Machine-learning estimates, not calculations

With surrogate HSE06, we obtain for a defect pair of scandium on the carbon site and antimony on the silicon site in 4H-SiC (space group P63mc, no. 186) (remark: shallow levels aren't counted) a transition level above valence band (+1/0) of 1.27 eV.